{"compound": "LiAg₇Ga₈O₁₆", "space_group": "C2/m", "method": "ML-r2SCANh", "high-frequency dielectric constant ε∞": 4.90}